Estimates from a network trained on simulations for real and hypothetical materials

KNdCl4 (space group P4/nbm); ML-r2SCAN+rVV10; effective hole mass 2.8 m_0